Machine-learning estimates for possibly hypothetical materials (not calculations)

Compound, Space group, Case, Method, Change of the net moment by a vacancy [μB]
WCa4N4, "P-1, No. 2", neutral vacancy on the nitrogen sublattice (V_N), ML-DFT (r2SCAN), 0.99
CuLa4Br5, "C2/m, No. 12", neutral vacancy on the bromine sublattice (V_Br), ML-r2SCAN+rVV10, 0.01
USr2P3, "C2/m, No. 12", neutral vacancy on the uranium sublattice (V_U), ML-DFT (r2SCAN), 1.52
CsAsS3, "P-1, No. 2", neutral vacancy on the arsenic sublattice (V_As), ML-r2SCAN+rVV10, 0.99
Zr2Ti3S2, C2/m, neutral S vacancy, ML-r2SCAN+D4, 0.00
Fe2GeS4, "I-4, No. 82", neutral vacancy on the iron sublattice (V_Fe), ML-DFT (r2SCAN), 3.04
Au3CuGa4, "Pmm2, No. 25", neutral vacancy on the copper sublattice (V_Cu), ML-DFT (LDA), 0.00
GaNi3NaN2Te2, "P21/c, No. 14", neutral vacancy on the tellurium sublattice (V_Te), ML-r2SCAN+rVV10, 0.00